Estimates for ideal, clean interfaces

ML-estimated r²SCAN+rVV10 run on Nb₅Te₄(110) [I4/m] deposited on Ba₃SiO₅(001) [I4/mcm] (remark: this method failed a lab check: work of separation) finished: work of separation = 0.95 J/m²
ML-estimated r²SCAN+rVV10 run on Ra(110) [Im-3m] deposited on NbAs₂(20-1) [C2/m] finished: work of separation = 1.81 J/m²
ML-estimated r²SCAN+rVV10 run on RuO₂(100) [P4₂/mnm] deposited on Ti₂GaC(10-10) [P6₃/mmc] finished: work of separation = 2.77 J/m²
ML-estimated r²SCAN+rVV10 run on P63/mmc Re(0001) on I4/mmm Ba2HfS4(001) (remark: this method failed a lab check: work of separation) finished: work of separation = 1.46 J/m²
ML-estimated r²SCAN+rVV10 run on Ta(110) [Im-3m] deposited on Rb₂HgO₂(001) [I4/mmm] (remark: this method failed a lab check: work of separation) finished: work of separation = 0.29 J/m²
ML-estimated r²SCAN+rVV10 run on AgScSe₂(10-12) [P-3m1] deposited on BaAgP(10-12) [P6₃/mmc] finished: work of separation = 1 J/m²
ML-estimated r²SCAN+rVV10 run on FePt(001) [P4/mmm] deposited on Zr₅Ge₃(10-10) [P6₃/mcm] finished: work of separation = 4.54 J/m²
ML-estimated r²SCAN+rVV10 run on Mo₂N(101) [I4₁/amd] deposited on KI(100) [Fm-3m] (remark: this method failed a lab check: work of separation) finished: work of separation = 0.49 J/m²
ML-estimated r²SCAN+rVV10 run on LaFeO₃(110) [Pnma] deposited on La₄Ti₃O₁₂(0001) [R-3] finished: work of separation = 1.49 J/m²
ML-estimated r²SCAN+rVV10 run on TiO₂(101) [I4₁/amd] deposited on Sr₂Si(100) [Pnma] finished: work of separation = 1.43 J/m²
ML-estimated r²SCAN+rVV10 run on BaPd(010) [Cmcm] deposited on ErMg(110) [Pm-3m] finished: work of separation = 1.15 J/m²
ML-estimated r²SCAN+rVV10 run on Fm-3m YB12(110) on Pnma YF3(010) (remark: this method failed a lab check: work of separation) finished: work of separation = 0.58 J/m²
ML-estimated r²SCAN+rVV10 run on Ti₃B₄(001) [Immm] deposited on LiF(100) [Fm-3m] (remark: this method failed a lab check: work of separation) finished: work of separation = 0.62 J/m²
ML-estimated r²SCAN+rVV10 run on Pa-3 MgSe2(100) on P42/mnm MgF2(100) finished: work of separation = 0.72 J/m²
ML-estimated r²SCAN+rVV10 run on Ni₃Sn₄(001) [C2/m] deposited on Rb₂Te(111) [Fm-3m] (remark: this method failed a lab check: work of separation) finished: work of separation = 0.34 J/m²
ML-estimated r²SCAN+rVV10 run on Pb(001)/ReB₂(11−20) stack (remark: this method has passed no lab check, and failed one on pairs that react) finished: work of separation = 1.98 J/m²